Surrogate-model predictions

Pm-3m Ni3Si(100) on I4/mcm CuAl2(110) by estimated r2SCAN+rVV10 => work per unit area to separate the interface into two free surfaces 4.74 J/m^2
I-4 ZnAl2Te4(100) on F-43m GaSb(100) by estimated r2SCAN+rVV10 => work per unit area to separate the interface into two free surfaces 0.94 J/m^2